hexagonal InGaO3(0001) covered by cubic KI(110) / ML-r²SCAN+rVV10 with HSE06 band edges / valence offset (film less substrate) 1.28 eV
cubic MnS(100) covered by InSe(0001) (P-6m2) / ML-r²SCAN+rVV10 with HSE06 band edges / valence offset (film less substrate) -0.48 eV
tetragonal Zr3GeO8(001) covered by hexagonal MoSe2(0001) / ML-r²SCAN+rVV10 with HSE06 band edges / valence offset (film less substrate) 3.29 eV
Fm-3m CdF2(110) on R-3m CuGaO2(01-12) / ML-r²SCAN+rVV10 with HSE06 band edges / valence offset (film less substrate) -3.90 eV
Fd-3m Si(100) on Pm-3m SrTiO3(100), fit 4 / ML-r²SCAN+rVV10 with HSE06 band edges / valence offset (film less substrate) 2.69 eV
orthorhombic BiGaO3(001) covered by cubic NaBr(100), coincidence cell 2 / ML-r²SCAN+rVV10 with HSE06 band edges / valence offset (film less substrate) -0.14 eV
tetragonal BaHfN2(001) covered by tetragonal ZrSiO4(110) / ML-r²SCAN+rVV10 with HSE06 band edges / valence offset (film less substrate) -5.30 eV
orthorhombic BaCu2Se2(100) covered by orthorhombic KCuO2(110) / ML-r²SCAN+rVV10 with HSE06 band edges / valence offset (film less substrate) -2.06 eV
cubic RbCaF3(110) covered by rhombohedral Al4C3(0001) / ML-r²SCAN+rVV10 with HSE06 band edges / valence offset (film less substrate) 5.80 eV
P-3m1 MgBe2N2(0001) on Fm-3m SrF2(111) / ML-r²SCAN+rVV10 with HSE06 band edges / valence offset (film less substrate) 5.29 eV
tetragonal TiS2(100) covered by tetragonal Ba2SnO4(001) / ML-r²SCAN+rVV10 with HSE06 band edges / valence offset (film less substrate) 0.17 eV
P42/mnm GeO2(100) on P21/c ZnAs2(100) / ML-r²SCAN+rVV10 with HSE06 band edges / valence offset (film less substrate) -3.67 eV